BiOI monolayer contacted by TiS<sub>2</sub>
functional: ML-r2SCAN+rVV10 with HSE06 band edges
remark: this method failed a lab check
Schottky barrier height for electrons: 1.06 eV

PdSe<sub>2</sub> monolayer contacted by TaSe<sub>2</sub>
functional: ML-r2SCAN+rVV10 with HSE06 band edges
remark: this method failed a lab check
Schottky barrier height for electrons: 1.67 eV

ZrSe<sub>2</sub> monolayer contacted by Ga(010)
functional: ML-r2SCAN+rVV10 with HSE06 band edges
remark: this method failed a lab check
Schottky barrier height for electrons: 0.27 eV

arsenene monolayer contacted by CoSi<sub>2</sub>(110)
functional: ML-r2SCAN+rVV10 with HSE06 band edges
remark: this method failed a lab check
Schottky barrier height for electrons: 0.74 eV

SnS monolayer contacted by 1T-TaSe<sub>2</sub>
functional: ML-r2SCAN+rVV10 with HSE06 band edges
remark: this method failed a lab check
Schottky barrier height for electrons: 1.73 eV

ZrSe<sub>3</sub> monolayer contacted by Sn(101)
functional: ML-r2SCAN+rVV10 with HSE06 band edges
remark: this method failed a lab check
Schottky barrier height for electrons: 0.37 eV

antimonene monolayer contacted by HfSiS
functional: ML-r2SCAN+rVV10 with HSE06 band edges
remark: this method failed a lab check
Schottky barrier height for electrons: 1.22 eV

BiOI monolayer contacted by Zn(10-10)
functional: ML-r2SCAN+rVV10 with HSE06 band edges
remark: this method failed a lab check
Schottky barrier height for electrons: -0.32 eV

ZrS<sub>3</sub> monolayer contacted by Pd(100)
functional: ML-r2SCAN+rVV10 with HSE06 band edges
remark: this method failed a lab check
Schottky barrier height for electrons: 0.46 eV

α-In<sub>2</sub>Se<sub>3</sub> monolayer (tetrahedral In down) contacted by Al(110)
functional: ML-r2SCAN+rVV10 with HSE06 band edges
remark: this method failed a lab check
Schottky barrier height for electrons: 0.15 eV

Bi<sub>2</sub>Se<sub>3</sub> monolayer contacted by Au(110)
functional: ML-r2SCAN+rVV10 with HSE06 band edges
remark: this method failed a lab check
Schottky barrier height for electrons: -0.77 eV

MoSSe monolayer (Se side down) contacted by NiTe<sub>2</sub>
functional: ML-r2SCAN+rVV10 with HSE06 band edges
remark: this method failed a lab check
Schottky barrier height for electrons: 0.96 eV

monolayer GeS on ZrC(100)
functional: ML-r2SCAN+rVV10 with HSE06 band edges
remark: this method failed a lab check
Schottky barrier height for electrons: 1.21 eV

MoTe<sub>2</sub> monolayer contacted by Re(10-10)
functional: ML-r2SCAN+rVV10 with HSE06 band edges
remark: this method failed a lab check
Schottky barrier height for electrons: 0.69 eV

PtS<sub>2</sub> monolayer contacted by Au(100)
functional: ML-r2SCAN+rVV10 with HSE06 band edges
remark: this method failed a lab check
Schottky barrier height for electrons: 0.91 eV

PdSe<sub>2</sub> monolayer contacted by Al(111)
functional: ML-r2SCAN+rVV10 with HSE06 band edges
remark: this method failed a lab check
Schottky barrier height for electrons: 0.93 eV

SnSe<sub>2</sub> monolayer contacted by Sc(0001)
functional: ML-r2SCAN+rVV10 with HSE06 band edges
remark: this method failed a lab check
Schottky barrier height for electrons: 0.41 eV

antimonene monolayer contacted by W(111)
functional: ML-r2SCAN+rVV10 with HSE06 band edges
remark: this method failed a lab check
Schottky barrier height for electrons: 1.14 eV

HfS<sub>2</sub> monolayer contacted by Mo(111)
functional: ML-r2SCAN+rVV10 with HSE06 band edges
remark: this method failed a lab check
Schottky barrier height for electrons: 0.38 eV

SnSe monolayer contacted by NiAl(110)
functional: ML-r2SCAN+rVV10 with HSE06 band edges
remark: this method failed a lab check
Schottky barrier height for electrons: 0.80 eV

MoSSe monolayer (Se side down) contacted by Au(110)
functional: ML-r2SCAN+rVV10 with HSE06 band edges
remark: this method failed a lab check
Schottky barrier height for electrons: 0.74 eV

Bi<sub>2</sub>Te<sub>3</sub> monolayer contacted by Cd(10-10)
functional: ML-r2SCAN+rVV10 with HSE06 band edges
remark: this method failed a lab check
Schottky barrier height for electrons: -0.74 eV

PdSe<sub>2</sub> monolayer contacted by PdBi<sub>2</sub>
functional: ML-r2SCAN+rVV10 with HSE06 band edges
remark: this method failed a lab check
Schottky barrier height for electrons: 0.62 eV

monolayer MoS2 on In(101)
functional: ML-r2SCAN+rVV10 with HSE06 band edges
remark: this method failed a lab check
Schottky barrier height for electrons: 0.24 eV

α-In<sub>2</sub>Se<sub>3</sub> monolayer (octahedral In down) contacted by ZrSiS
functional: ML-r2SCAN+rVV10 with HSE06 band edges
remark: this method failed a lab check
Schottky barrier height for electrons: -0.18 eV

BiOCl monolayer contacted by ZrSiSe
functional: ML-r2SCAN+rVV10 with HSE06 band edges
remark: this method failed a lab check
Schottky barrier height for electrons: 0.22 eV

monolayer PtSe2 on Al(100)
functional: ML-r2SCAN+rVV10 with HSE06 band edges
remark: this method failed a lab check
Schottky barrier height for electrons: 0.94 eV

PdSe<sub>2</sub> monolayer contacted by Pb(111)
functional: ML-r2SCAN+rVV10 with HSE06 band edges
remark: this method failed a lab check
Schottky barrier height for electrons: 0.66 eV

BiOBr monolayer contacted by Ni(100)
functional: ML-r2SCAN+rVV10 with HSE06 band edges
remark: this method failed a lab check
Schottky barrier height for electrons: -0.50 eV

monolayer SnSe on PdTe2
functional: ML-r2SCAN+rVV10 with HSE06 band edges
remark: this method failed a lab check
Schottky barrier height for electrons: 1.09 eV

Sb<sub>2</sub>Te<sub>3</sub> monolayer contacted by TaC(100)
functional: ML-r2SCAN+rVV10 with HSE06 band edges
remark: this method failed a lab check
Schottky barrier height for electrons: -0.39 eV

monolayer WS2 on RhTe2
functional: ML-r2SCAN+rVV10 with HSE06 band edges
remark: this method failed a lab check
Schottky barrier height for electrons: 1.12 eV